Estimated by a model fitted to DFT

* Zr(0001) on Mg-ended KMgF3(001) (cubic perovskite structure): ML-r2SCAN+rVV10 (remark: this method failed a lab check: a work of adhesion's change between two substrates) work of separation 0.9 J/m²